Crystal & Space group & Case & Method & Energy required to interchange two atoms on nearby lattice sites [eV] \\
\hline
triclinic Bi8Mo4O23(O2) & No. 1 & Bi/Mo site exchange, charge: 0 & ML-r2SCAN & 2.02 \\
monoclinic LiAg2SbSeS3 & No. 7 & Ag/Se site exchange, charge: 0 & ML-r2SCAN & 1.94 \\
cubic Gd3In5O12 & No. 230 & In/Gd site exchange, charge: 0 & ML-r2SCAN & 1.48 \\
Fe5As & P-1 & Fe and As on each other's sites, charge: 0 & ML-r2SCAN & 0.60 \\
HgGaAsS & R3m & Hg and Ga on each other's sites, charge: 0 & ML-r2SCAN+rVV10 & 0.96 \\
Y2ThCo & Pnma & Co and Y on each other's sites, charge: 0 & ML-r2SCAN & 3.37 \\
MgIr2Si & Fm-3m & Mg and Ir on each other's sites, charge: 0 & ML-r2SCAN & 2.64 \\
hexagonal Zr5Ga3 & No. 193 & Ga/Zr site exchange, charge: 0 & ML-r2SCAN & 2.58 \\
orthorhombic NbCu & No. 63 & Cu/Nb site exchange, charge: 0 & ML-r2SCAN & 1.54 \\
rhombohedral Ba2Po7O16 & No. 148 & Ba/Po site exchange, charge: 0 & ML-r2SCAN & 1.48 \\
VAsSe & Pnma & As and V on each other's sites, charge: 0 & ML-r2SCAN & 2.99 \\
cubic ScNi3 & No. 221 & Ni/Sc site exchange, charge: 0 & ML-r2SCAN & 2.13 \\
rhombohedral Al6C3P2 & No. 166 & C/P site exchange, charge: 0 & ML-r2SCAN & 0.99 \\
orthorhombic PtSi & No. 62 & Si/Pt site exchange, charge: 0 & ML-r2SCAN & 2.54 \\
La2RuPt3As4 & P-4m2 & As and La on each other's sites, charge: 0 & ML-r2SCAN & 3.67 \\
cubic LaAlO3 & No. 221 & Al/La site exchange, charge: 0 & ML-r2SCAN & 8.96 \\
Lu3In5O12 & Ia-3d & In and Lu on each other's sites, charge: 0 & ML-r2SCAN & 1.16 \\
tetragonal Cu2CdFeS4 & No. 121 & Cd/Cu site exchange, charge: 0 & ML-r2SCAN & 0.13 \\
triclinic KLi8Nb3TeO15 & No. 2 & Nb/K site exchange, charge: 0 & ML-r2SCAN & 4.52 \\
tetragonal LaY2InC & No. 123 & C/La site exchange, charge: 0 & ML-r2SCAN & 7.45 \\
rhombohedral NaLuSe2 & No. 166 & Na/Se site exchange, charge: 0 & ML-r2SCAN+rVV10 & 6.04 \\
orthorhombic ScFeP & No. 62 & Fe/P site exchange, charge: 0 & ML-r2SCAN & 3.58 \\
cubic YAg2Sb & No. 225 & Ag/Sb site exchange, charge: 0 & ML-r2SCAN & 1.11 \\
tetragonal SrAlSbF & No. 129 & Al/Sb site exchange, charge: 0 & ML-r2SCAN & 1.75 \\